ML estimates for known or invented materials

[ML-r²SCAN with HSE06 band edges] V3Ir/InGaAs2(001) Schottky junction (remark: this method failed a lab check): electron barrier = 0.01 eV
[ML-HSE] Mn2Ti3GeO12 (C2/m, No. 12): predicted band gap = 2.50 eV
[ML-r²SCAN] Sr4Sc2Ga2S5O5 (Pbcm, No. 57): mean linear thermal expansion at 300 K = 11.7 ppm/K
[ML-HSE06+SOC] In0.8125Ga0.1875As0.5625P0.4375/Cd0.5Mg0.5Se on InP(001) (remark: this method failed a lab check): hole barrier from the first layer into the second = 1.05 eV
[ML-r²SCAN] Rb6Cu7Mo2As6O31 (P2_1/c, No. 14): mean electron mass = 11.8 m_e
[ML-r²SCAN+rVV10 with HSE06 band edges] Pm-3m Mg3NF3(100) on Pm-3m BaSnO3(110), fit 2: valence offset (film less substrate) = 1.20 eV
[ML-HSE06 on a learned potential's paths] ordered CdSe1.5S0.5 (Pc, No. 7), migration of the Cd interstitial, ion charge: 1, path: the easiest: migration barrier = 0.37 eV
[ML-r²SCAN] Zr2Pb2C (P-3m1): shear modulus = 36.7 GPa
[ML-r²SCAN] Cs4RbAu5 (Cmcm): predicted band gap = 0.91 eV
[ML-PBE0] Ca4ZrSn3Si4O20 (P-1, No. 2): energy of formation = -2.78 eV/atom
[ML-r²SCAN] V4Zn5Ni2Ru7 (I41/amd): plasma frequency = 2.44 eV
[ML-r²SCAN] Au2PdSi (Cmcm, No. 63): predicted band gap = 0.00 eV